Rough figures, taken from calculations and perturbed at random

Within approximate HSE06 hybrid DFT, a nearest-neighbor As_N–Mg_Ga pair in hexagonal GaN (remark: As_N–Mg_Ga can rearrange into a lower defect) is found to have an Eb (positive = bound) for As_N^1+ + Mg_Ga^1- -> (As_N-Mg_Ga)^0 of 0.6 eV.